Rough figures, taken from calculations and perturbed at random

We ran approximate HSE06 on F on O's site next to a vacancy of O in monoclinic HfO2 in P21/c and found that its Eb (positive means attraction) for F_O^{+1} + V_O^{+1} ⇌ (F_O–V_O)^{+2} is 0.27 eV.